ML estimates for possibly hypothetical materials (not calculations)

When the (210) surface plane of Eu(BF4)Cl (Pmn21, No. 31) is calculated with ML-r²SCAN, the ionization potential (IP) is 3.80 eV.
We ran ML-r²SCAN on Co3V2TeO10 (P21/c, No. 14) and found that its K0 is 95 GPa.
We ran ML-r2SCAN with HSE06 band edges on Hf5Sn3 on diamond(001) (remark: this method failed a lab check) and found that its n-type Schottky barrier height is 3.90 eV.
We ran ML-r²SCAN on Y(CSe3)2 (I-42d, No. 122) and found that its plasma frequency is 1.51 eV.